# Estimates from a network trained on simulations for known or invented materials (not simulated directly)

According to ML-r2SCAN+rVV10 with HSE06 band edges, Si(100) (Fd$\bar{3}$m) covered by CuBr(110) (F$\bar{4}$3m) has a ΔE$_v$ (CuBr relative to Si) of -0.51 eV. At the ML-r²SCAN level, HfNi$_5$ (F$\bar{4}$3m, #216) shows a modulus of elasticity in shear of 100 GPa.